Formula	Method	φBn [eV]
Pd(001)/Li2CO3(001) (zabuyelite structure)	ML-r2SCAN+rVV10 with HSE06 band edges	4.31
Mo(110)/SnO2(101) (rutile structure)	ML-r2SCAN+rVV10 with HSE06 band edges	-0.31